interface of Si₀.₀₃₁₂₅Ge₀.₉₆₈₇₅ with ZnS₀.₅₆₂₅Te₀.₄₃₇₅ on Si(001) / ML-HSE06 with spin–orbit coupling (remark: this method failed a lab check) / electron barrier from the first layer into the second 0.18 eV
In0.0625Al0.9375As0.0625P0.9375/Zn0.9375Mg0.0625S0.1875Se0.8125 on In0.35Ga0.65As(110) / ML-HSE06 with spin–orbit coupling (remark: this method failed a lab check) / electron barrier from the first layer into the second -0.10 eV
interface of In₀.₁₂₅Al₀.₅Ga₀.₃₇₅Sb with In₀.₆₂₅Al₀.₃₇₅As on Al₀.₅₆₂₅Ga₀.₄₃₇₅Sb(001) / ML-HSE06 with spin–orbit coupling (remark: this method failed a lab check) / electron barrier from the first layer into the second -0.89 eV
interface of CdTe with Zn₀.₂₅Mg₀.₇₅Se₀.₀₆₂₅Te₀.₉₃₇₅ on CdTe(110) / ML-HSE06 with spin–orbit coupling (remark: this method failed a lab check) / electron barrier from the first layer into the second 0.58 eV
interface of Ge₀.₉₃₇₅Sn₀.₀₆₂₅ with Si₀.₄₃₇₅Ge₀.₅₆₂₅ on GaAs(110) / ML-HSE06 with spin–orbit coupling (remark: this method failed a lab check) / electron barrier from the first layer into the second -0.01 eV
interface of GaAs₀.₄₃₇₅Sb₀.₅₆₂₅ with Zn₀.₉₃₇₅Mg₀.₀₆₂₅Se on InP(001) / ML-HSE06 with spin–orbit coupling (remark: this method failed a lab check) / electron barrier from the first layer into the second 0.05 eV
interface of In₀.₁₈₇₅Al₀.₈₁₂₅As with Zn₀.₁₈₇₅Cd₀.₈₁₂₅Se on GaP(001) / ML-HSE06 with spin–orbit coupling (remark: this method failed a lab check) / electron barrier from the first layer into the second -0.53 eV
interface of Al₀.₁₂₅Ga₀.₈₇₅As with In₀.₁₂₅Al₀.₁₂₅Ga₀.₇₅As₀.₈₇₅Sb₀.₁₂₅ on In₀.₅Al₀.₅As(001) / ML-HSE06 with spin–orbit coupling (remark: this method failed a lab check) / electron barrier from the first layer into the second -0.05 eV
interface of In₀.₀₆₂₅Ga₀.₉₃₇₅N with Mg₀.₃₁₂₅Cd₀.₂₅Zn₀.₄₃₇₅O on GaN(0001) / ML-HSE06 with spin–orbit coupling (remark: this method failed a lab check) / electron barrier from the first layer into the second -0.38 eV
interface of AlAs with InP on GaAs(001) / ML-HSE06 with spin–orbit coupling (remark: this method failed a lab check) / electron barrier from the first layer into the second -0.30 eV
interface of In₀.₁₈₇₅Ga₀.₈₁₂₅Sb with In₀.₃₇₅Ga₀.₆₂₅P₀.₃₇₅Sb₀.₆₂₅ on In₀.₇₅Ga₀.₂₅As(001) / ML-HSE06 with spin–orbit coupling (remark: this method failed a lab check) / electron barrier from the first layer into the second -0.23 eV
interface of ZnO with Al₀.₆₂₅Ga₀.₃₇₅N on GaN(101̄0) / ML-HSE06 with spin–orbit coupling (remark: this method failed a lab check) / electron barrier from the first layer into the second 1.01 eV
interface of In₀.₅₆₂₅Al₀.₄₃₇₅As₀.₄₃₇₅P₀.₅₆₂₅ with Zn₀.₁₂₅Mg₀.₈₇₅S₀.₇₅Te₀.₂₅ on InP(001) / ML-HSE06 with spin–orbit coupling (remark: this method failed a lab check) / electron barrier from the first layer into the second 0.38 eV
interface of Hg₀.₃₁₂₅Cd₀.₆₈₇₅Se with Hg₀.₃₁₂₅Mg₀.₆₈₇₅Se₀.₁₈₇₅Te₀.₈₁₂₅ on GaAs(110) / ML-HSE06 with spin–orbit coupling (remark: this method failed a lab check) / electron barrier from the first layer into the second 0.71 eV
interface of InAs₀.₅₆₂₅P₀.₄₃₇₅ with InSb on GaAs₀.₂₅Sb₀.₇₅(110) / ML-HSE06 with spin–orbit coupling (remark: this method failed a lab check) / electron barrier from the first layer into the second 0.42 eV
interface of ZnSe with Si₀.₃₁₂₅Ge₀.₆₈₇₅ on GaAs(001) / ML-HSE06 with spin–orbit coupling (remark: this method failed a lab check) / electron barrier from the first layer into the second -0.08 eV